# A fitted model's guesses (not simulated directly)

According to ML-DFT (r2SCAN), a (110) slab of Cu1 Pd2 Te2 in Ibam, orthorhombic has a workfunction of 4.85 eV.